Note: every value here is a machine-learned estimate of the named method's result; none was calculated or measured. Some random noise has been added.

The value we adopt for the surrogate HSE complex binding energy (neutral pair from neutral constituents, energy released on pairing) of Si on Ge's site next to interstitial Nb in diamond-cubic Ge (Fd-3m) is 0.3 eV.
Entry for the Cu(111)/TiSi-terminated Mn5Si3-structured Ti<sub>5</sub>Si<sub>3</sub>(0001) boundary decorated with 8.4e14 boron atoms per square centimetre (remark: this method has passed no lab check, and failed one on pairs that react): surrogate r2SCAN+rVV10 impurity-modified work of separation = 3.9 J m-2.
As for a vacancy whose nearest neighbours include one As and two Se in Si-I (remark: all defects neutral), the overall binding energy with surrogate HSE comes out at about 6.91 eV.
When the (Ag(Ge)–Fe(Ge)) defect complex in germanium is treated with surrogate HSE, the E_bind (neutral defects, positive if bound) is -0.06 eV.
With surrogate HSE, the interstitial trapping energy (energy before capture minus energy after, neutral charge states throughout) for one tantalum atom in an interstitial position trapped by a vacancy decorated with one B on adjacent substitutional sites in diamond-cubic germanium is 4.15 eV.
At the surrogate HSE level, the neutral-pair binding energy (positive when the pair is more stable than its separate neutral parts) for monolayer MoTe<sub>2</sub> with a single chromium atom replacing Te sitting right next to the cobalt adatom is 1.4 eV.
The predicted relaxed separation work for an overlayer of In(101) on B-terminated CuAl2-structured Mo<sub>2</sub>B(001) with carbon at a dose of 2.2e14 cm^-2 at the buried interface (remark: not checked against measurements), using surrogate r²SCAN, is 1.47 J m-2.
Next is an extra copper atom between lattice sites at the Hf<sub>5</sub>Ge<sub>3</sub>/Si(100) interface (remark: an idealized interface), where surrogate r²SCAN puts the energy of segregation (dopant at the optimal interface site minus dopant in the semiconductor) at -1.6 eV.
This section concerns a layer of Cr(110) on a substrate of bixbyite-structured Y<sub>2</sub>O<sub>3</sub>(110) with 5.1e14 oxygen atoms per square centimetre sandwiched between them (remark: not checked against measurements), whose work of adhesion (energy per area to part the interface into relaxed surfaces, leaving the impurity where the energy is lower) in surrogate r²SCAN is 1.1 J m-2.
At the surrogate r²SCAN level, the relaxed work of separation (impurity left on the energetically preferred surface) for the Cd(0001)/B-terminated CuAl2-structured Ta<sub>2</sub>B(001) interface with a sheet density of 8.0e14 hydrogen atoms per cm² (remark: not checked against measurements) is 0.67 J m-2.
With exchange and correlation described by surrogate r²SCAN, the interfacial segregation energy for selenium occupying one Si site located at the Si(111)/Sb (arsenic type) boundary (remark: an idealized interface) is about -1.6 eV.
